# ML estimates for materials that may not exist

ML-r2SCAN+rVV10 run on AgScSrTeS2 (space group Cmcm) finished: predicted least direct gap with spin-orbit coupling = 0.75 eV